Estimates for ideal, clean interfaces

CoAl(110) on Cu2O(111) (cuprite structure) by estimated r2SCAN+rVV10 (remark: this method failed a lab check: a work of adhesion's change between two substrates) → separation work 2.4 J/m^2
B-ended aluminium diboride-type TiB2(0001)–Ca(111) interface by estimated r2SCAN+rVV10 (remark: this method has passed no lab check, and failed one on pairs that react) → separation work 3.71 J/m^2
Co2AlSi2(01-11) (P-3m1) deposited on V3B4(001) (Immm) by estimated r2SCAN+rVV10 → ideal work of separation (W_sep) 4.15 J/m^2
Ge(110) (Fd-3m) deposited on MoO3(100) (Pnma) by estimated r2SCAN+rVV10 → ideal work of separation (W_sep) 0.7 J/m^2
PdSb2(100) (Pa-3) deposited on HfN(100) (Fm-3m) by estimated r2SCAN+rVV10 → ideal work of separation (W_sep) 1.76 J/m^2
R3m Sb2TeSe2(0001) on P-3m1 SrMg2N2(10-11) by estimated r2SCAN+rVV10 → ideal work of separation (W_sep) 0.46 J/m^2
TaSb2(001) (C2/m) deposited on MoSi2(001) (I4/mmm) by estimated r2SCAN+rVV10 → ideal work of separation (W_sep) 3 J/m^2
Fm-3m TiC(100) on P21/c Co2Al9(001) by estimated r2SCAN+rVV10 → ideal work of separation (W_sep) 2.89 J/m^2
HfB2(0001) (P6/mmm) deposited on Cd(0001) (P63/mmc) by estimated r2SCAN+rVV10 → ideal work of separation (W_sep) 3.45 J/m^2
TaB2(10-11) (P6/mmm) deposited on Ba2ZnO3(001) (C2/c) by estimated r2SCAN+rVV10 (remark: this method failed a lab check: work of separation) → ideal work of separation (W_sep) 1.2 J/m^2
YAg(110) (Pm-3m) deposited on TaB2(10-11) (P6/mmm) by estimated r2SCAN+rVV10 → ideal work of separation (W_sep) 2.7 J/m^2
I4/mmm WSi2(001) on Fd-3m Ge(100) by estimated r2SCAN+rVV10 (remark: this method failed a lab check: work of separation) → ideal work of separation (W_sep) 2.1 J/m^2
Ni3Si(110) (Pm-3m) deposited on YPd3(100) (Pm-3m) by estimated r2SCAN+rVV10 → ideal work of separation (W_sep) 3.61 J/m^2
TaN(100) (Fm-3m) deposited on TaB2(0001) (P6/mmm) by estimated r2SCAN+rVV10 → ideal work of separation (W_sep) 3.91 J/m^2
Lu(0001) (P63/mmc) deposited on KYS2(0001) (R-3m) by estimated r2SCAN+rVV10 (remark: this method failed a lab check: work of separation) → ideal work of separation (W_sep) 0.23 J/m^2
Cmcm ScGe(010) on R-3m NaRhO2(10-14) by estimated r2SCAN+rVV10 (remark: this method failed a lab check: work of separation) → ideal work of separation (W_sep) 2.32 J/m^2